ML-r²SCAN with HSE06's shift predicts that melt-quenched amorphous Ga10Ge8As4Se78 (remark: a learned potential made the glass; this method failed a lab check) has an estimated optical band gap (Tauc) of 1.5 eV.
ML-r²SCAN+rVV10 with HSE06 band edges predicts that tetragonal Ba4As2O(110) with a tetragonal Mo2N(001) overlayer (remark: this method failed a lab check) has a φBn of 0.4 eV.
ML-r²SCAN+rVV10 with HSE06 band edges gives Pm-3m HoTl(110) on P63mc CdSe(11-20) (remark: this method failed a lab check; 4f levels left out) a φBn of -0.3 eV.
ML-HSE06+SOC predicts that the CdSeTe (18.75% Te)/In0.875Ga0.125As0.1875P0.8125 heterojunction, coherently strained to (001)-oriented GaSb (remark: this method failed a lab check) has a conduction-band edge of In0.875Ga0.125As0.1875P0.8125 above that of CdSe0.8125Te0.1875 of 0.0 eV.
ML-HSE06+SOC gives the Hg0.375Cd0.4375Mg0.1875S0.5625Se0.25Te0.1875/InAlP (81.25% In) heterojunction, coherently strained to (001)-oriented In0.375Al0.625As (remark: this method failed a lab check) a conduction-band edge of In0.8125Al0.1875P above that of Hg0.375Cd0.4375Mg0.1875S0.5625Se0.25Te0.1875 of 0.8 eV.
ML-HSE06+SOC predicts that the GaN/In0.25Al0.1875Ga0.5625N heterojunction, coherently strained to (10−10)-oriented CdO (remark: this method failed a lab check) has a valence-band edge of GaN above that of In0.25Al0.1875Ga0.5625N of 0.0 eV.
ML-HSE06+SOC predicts that AlAs0.9375P0.0625/In0.3125Al0.6875P on GaAs(001) (remark: this method failed a lab check) has a valence-band edge of AlAs0.9375P0.0625 above that of In0.3125Al0.6875P of 0.2 eV.
ML-r²SCAN+rVV10 with HSE06 band edges gives cubic LiCl(100) with an α-Al(111) overlayer (remark: this method failed a lab check) a φBn of 3.8 eV.
ML-r²SCAN+rVV10 gives H12N6NiO10Ti6 in #146 (remark: without LO-TO splitting) a highest-frequency Γ mode without LO–TO splitting of 3379 1/cm.
ML-r²SCAN with HSE06 band edges gives C on N's site in Al17O21N3 in P1 (remark: further charges may be stable) a (+/0) defect level above the top of the valence band of 1.5 eV.
ML-r²SCAN with hybrid band edges predicts that 4H-SiC covered by a-Mg0.7Nb0.3O1.84Sn0.2 (remark: a learned potential made the glass; this method failed a lab check) has a conduction band offset (Mg0.7Nb0.3O1.84Sn0.2 relative to 4H-SiC) of -0.2 eV.
ML-r2SCAN meta-GGA gives Al3La3O11V2 in #84 an average electron effective mass of 1.8 m0.
ML-r²SCAN with HSE06 band edges predicts that a K_Ba center in barium oxide (BaO) in #194 (in the growth limit that most favours this defect) (remark: further charges may be stable) has a midgap formation energy of -0.8 eV.
ML-r²SCAN+rVV10 gives C8H7N3O3 in Cc an effective mass of holes of 7 m0.
ML-HSE06 on a learned potential's paths predicts that oxygen vacancy migration in Fe4NO32P7Zn8 in #1 (ion charge: -2, path: the easiest) has a migration energy ΔEm of 0.9 eV.
ML-r²SCAN+rVV10 gives GaLa2P in #63 a rigidity modulus of 33 GPa.
ML-r2SCAN meta-GGA predicts that BiCuLi4O6 in #5 has an electronic part of the relative permittivity (εel) of 5.2.
ML-r2SCAN meta-GGA gives Mo3Ga in Pm-3n (remark: without LO-TO splitting) a highest-frequency Γ mode without LO–TO splitting of 276 1/cm.
ML-r2SCAN meta-GGA predicts that BiNiTa6 in #200 has an enthalpy of formation of 0.1 eV atom⁻¹.
ML-r2SCAN meta-GGA gives AsO2 in Pnma an electronic part of the relative permittivity (εel) of 3.5.
ML-r2SCAN meta-GGA gives ordered CsSr0.5Ca0.5F3 in #225 an average electron effective mass of 0.5 m0.
ML-r²SCAN+U predicts that K6CoBr8 in P31c has an average electron effective mass of 41 m0.
ML-r2SCAN meta-GGA predicts that the (010) surface of Hf6NbBi in Pmm2 has a surface formation energy of 1.5 J/m^2.
ML-r2SCAN meta-GGA predicts that Nb3Co2NiN6 in P21/m has an estimated energy gap of 0.0 eV.
ML-r²SCAN+rVV10 gives amorphous Si72Al22B6 oxide (remark: a learned potential made the glass) a density of 2.3 g/cm3.
ML-r2SCAN meta-GGA gives Ge2O7Sr2Zn (100) in #113 a surface formation energy of 1.1 J/m^2.
ML-r²SCAN+rVV10 predicts that melt-quenched amorphous Sb33Te40Se27 (remark: a learned potential made the glass) has a ΔEf of -0.1 eV atom⁻¹.
an ML model of a dielectric-dependent hybrid+SOC predicts that the KNb0.5Sb0.5O3/Sr0.5Ca0.5HfO3 heterojunction, coherently strained to (001)-oriented CaZrO3 (remark: this method failed a lab check) has a conduction-band edge of Sr0.5Ca0.5HfO3 above that of KNb0.5Sb0.5O3 of 2.1 eV.
ML-HSE06+SOC gives Al0.875Ga0.125Sb/InP0.625Sb0.375 on InP(001) (remark: this method failed a lab check) a conduction-band edge of InP0.625Sb0.375 above that of Al0.875Ga0.125Sb of -0.6 eV.
ML-r2SCAN meta-GGA predicts that melt-quenched amorphous Al6Ge44Se50 (remark: a learned potential made the glass) has a static dielectric constant ε0 of 19.
ML-r²SCAN+U predicts that CrCuGaO4 in #91 has an average electron effective mass of 6 m0.
ML-HSE06 hybrid DFT predicts that K6N12Nb4O21Sn2 in #2 has an estimated energy gap of 3.4 eV.